Estimates only: a machine-learned model predicted what each named method would give, and no value below is a calculation or measurement. Some random noise has been added.

The predicted trapping energy (energy released when the neutral cluster binds one more neutral interstitial) for the vacancy-dopant cluster In2V in germanium (Ge) with a single O interstitial attached, using ML-estimated HSE06, is 2.3 eV.
Within ML-estimated HSE06, the Eb for neutral defects (isolated defects minus complex) for a defect pair of a vacancy on the N sublattice and Hf replacing Si (VN–HfSi) in sinoite (disilicon dinitride oxide) comes to 1.5 eV.
For Hf at an interstitial site held at a vacant site bordered by two Sb in substitutional positions in silicon-I, the ML-estimated HSE06 neutral-interstitial binding energy is about 2.59 eV.
This section concerns the B_i-H_O complex in ceria (CeO2), whose binding energy Eb (neutral pair from neutral constituents, positive means attraction) in ML-estimated HSE06 is 1.9 eV.
The ML-estimated HSE06 prediction for the Eb for neutral pair from neutral constituents (isolated defects minus complex) of a Se-site vacancy complexed with a Sn dopant on a Zn site in zinc-blende ZnSe (F-43m) is about 2.5 eV.
The short answer is that the ML-estimated r²SCAN dopant segregation energy (positive if the dopant prefers the semiconductor interior to every interface site) for a single Zn atom replacing Si at the interface of Pt<sub>2</sub>Sn<sub>3</sub> on Si(001) (remark: an idealized interface) is -1.8 eV.
The short answer is that the ML-estimated HSE06 incremental binding energy (separate cluster and interstitial minus the combined complex, all neutral) for interstitial Zr added to a vacancy whose nearest neighbours include three N in diamond-cubic Ge (Fd-3m) is 4.3 eV.
The ML-estimated HSE06 prediction for the binding energy (positive if they attract) (between neutral defects) of a rhenium dopant on a boron site paired with the gold interstitial in zincblende boron arsenide is 3.4 eV.
In ML-estimated r²SCAN, the energy of segregation (dopant at the optimal interface site minus dopant in the semiconductor) associated with Te on a host lattice site at the interface of Si(111) with an overlayer of Sr (fcc) (remark: an idealized interface) is -2.1 eV.
What does ML-estimated HSE06 give for the binding energy of the complex for neutral defects (positive if bound) of the Pt_i–Sc_i pair in zinc-blende GaP (F-43m)? 1.4 eV.
At the ML-estimated HSE06 level, the association energy for neutral defects (> 0 is attractive) for a F$_{\mathrm{i}}$-Fe$_{\mathrm{i}}$ pair in tungstenite (tungsten disulfide) (P6$_{3}$/mmc, No. 194) is about 2.1 eV.
Checked the ML-estimated HSE06 cluster binding energy (isolated neutral vacancy and dopants minus the neutral cluster) for the vacancy-dopant cluster Be2SiV in germanium (Ge) and got 1.56 eV.
When a monovacancy with three Al and one P substituted in its first shell in diamond cubic Si (Fd-3m) is treated with ML-estimated HSE06, the total neutral-cluster binding energy is 5.15 eV.
The predicted bulk-to-interface segregation energy for one Ga atom in place of a host Si atom at the interface of SiGe(110) with an overlayer of Yb (fcc) (remark: an idealized interface), using ML-estimated r²SCAN, is about -0.6 eV.
With exchange and correlation described by ML-estimated HSE06, the binding energy (positive if they attract) (between neutral defects) for H at an interstitial site neighboring Cr at an interstitial site in cubic ZnSe is 1.9 eV.
ML-estimated r²SCAN work of adhesion (energy per area to part the interface into relaxed surfaces, leaving the impurity where the energy is lower) for Ag(001) in contact with paratellurite-structured TeO<sub>2</sub>(101) across an interface containing an amount of Si equivalent to 0.30 ML (remark: not checked against measurements): about 0.2 J m⁻².
Within the ML-estimated r²SCAN approximation, the interfacial dopant segregation energy for an interstitial Fe atom at the junction of PtSn<sub>2</sub> and Si(001) (remark: an idealized interface) takes the value -1.4 eV.
